Machine-learning estimates, not calculations

Formula  Method  Remark  Separation work [J m⁻²]
orthorhombic Ni2Si(100)/rhombohedral Cr2O3(0001) interface  surrogate r2SCAN+rVV10  this method failed a lab check: work of separation  2.1
R-3m PtCoO2(0001) on I4/mcm Hf2Ge(101)  surrogate r2SCAN+rVV10  -  5.7
cubic Ag2O(100)/cubic MgSe2(100) interface  surrogate r2SCAN+rVV10  -  1.7
Fm-3m Ca(100) on I4/mmm NbGa3(001)  surrogate r2SCAN+rVV10  -  2.1
cubic LaRu2(111)/hexagonal Mg(0001) interface  surrogate r2SCAN+rVV10  -  1.6
cubic Cu(110)/hexagonal ScB2(0001) interface  surrogate r2SCAN+rVV10  -  4.1
tetragonal Ta2B(101)/cubic Rh(100) interface  surrogate r2SCAN+rVV10  -  5.7
cubic SrCl2(111)/cubic LiI(111) interface  surrogate r2SCAN+rVV10  -  0.3
hexagonal NdGa2(10-12)/tetragonal In(101) interface  surrogate r2SCAN+rVV10  -  1.7
P3121 GeO2(10-10) on I41/amd TiO2(101)  surrogate r2SCAN+rVV10  -  2.1
P-6m2 NbN(10-10) on P-3m1 La2O2S(0001)  surrogate r2SCAN+rVV10  this method failed a lab check: work of separation  0.8
cubic AuZn(111)/cubic Na3OCl(100) interface  surrogate r2SCAN+rVV10  this method failed a lab check: work of separation  1.4
I4/mmm ZrH2(101) on Pm-3m PrB6(111)  surrogate r2SCAN+rVV10  -  2
cubic PdAs2(100)/tetragonal InGaAs2(001) [zincblende (100)] interface  surrogate r2SCAN+rVV10  this method failed a lab check: work of separation  1.2
tetragonal AgYTe2(100)/tetragonal CaCrO4(101) interface  surrogate r2SCAN+rVV10  -  0.5
hexagonal Ti(10-11)/cubic Sr3BiN(110) interface  surrogate r2SCAN+rVV10  this method failed a lab check: work of separation  1.2